potassium hexafluoroplatinate(V) (space group No. 148), (10-14) facet / ML-r²SCAN+rVV10 / E_vac − E_F 7.04 eV
KPrO2(0001)/tetragonal BaTiO3(100) interface / ML-r²SCAN+rVV10 (remark: this method failed a lab check) / work per unit area to separate the interface into two free surfaces 0.62 J m⁻²
LaMg2TaO6 (space group No. 4) / ML-r2SCAN meta-GGA / formation energy -3.29 eV/atom
R-3m As(0001) on I4/mcm Zr2Si(101) / ML-r²SCAN+rVV10 (remark: this method failed a lab check) / work per unit area to separate the interface into two free surfaces 2.13 J m⁻²